Surrogate-model predictions for materials that may not exist

With ML-r2SCAN, we obtain for Nb2Mn3P (space group Cm) a predicted band-gap energy of 0.0 eV.

Calculations on KZnAlAs<sub>2</sub> (space group P3m1) with ML-HSE06 yield a predicted band-gap energy of 1.3 eV.

Calculations on Li<sub>7</sub>Ca<sub>2</sub>Sc<sub>7</sub>Co<sub>2</sub>O<sub>19</sub> (space group P-1) with ML-HSE06 yield a high-frequency dielectric constant of 3.9.

With ML-r²SCAN+rVV10, we obtain for zinc germanium phosphide (101) on copper aluminum ditelluride (110) (remark: this method failed a lab check) a W<sub>sep</sub> of 0.8 J m-2.

Calculations on Ac<sub>2</sub>Hg<sub>2</sub>Al<sub>3</sub> (space group C2/m) with ML-r2SCAN yield a bulk elastic modulus of 60 GPa.

With ML-r2SCAN, we obtain for Rh2Nb4AuBi (space group Cmcm) a shear modulus of elasticity of 36 GPa.

With ML-r²SCAN+rVV10, we obtain for amorphous Si50Li23Al23N4 oxide (remark: a learned potential made the glass) an E of 77 GPa.

Calculations on titanium cobalt antimonide (110) on a CaZn<sub>2</sub>P<sub>2</sub>(0001) substrate with ML-r²SCAN+rVV10 with HSE06 band edges yield a valence band offset E<sub>v</sub>(TiCoSb) − E<sub>v</sub>(CaZn<sub>2</sub>P<sub>2</sub>) of 0.0 eV.